Estimates for ideal, clean interfaces

formula	method	remark	work of separation W_sep [J m⁻²]
TaB(010)/BaS3(001) interface	ML-r2SCAN+rVV10	this method failed a lab check: work of separation	3.38
Pnma Ir2Si(100) on Fm-3m Co2MnGa(110)	ML-r2SCAN+rVV10	-	4.13
Ni3N(10-11)/Ni3Ge(110) interface	ML-r2SCAN+rVV10	-	4.28
Ce(001) coating on BaO-terminated BaSnO3(001) (cubic perovskite structure)	ML-r2SCAN+rVV10	this method failed a lab check: a work of adhesion's change between two substrates	1.2
MoP(0001)/ZnTe(110) interface	ML-r2SCAN+rVV10	this method failed a lab check: work of separation	2.44
HfSiS(001)/Ag(100) interface	ML-r2SCAN+rVV10	-	0.87
P63/mmc Ti2AlC(0001) on Fd-3m LaMg2(110)	ML-r2SCAN+rVV10	-	2.54
TeO3(0001)/CaMg2Sb2(0001) interface	ML-r2SCAN+rVV10	-	3.21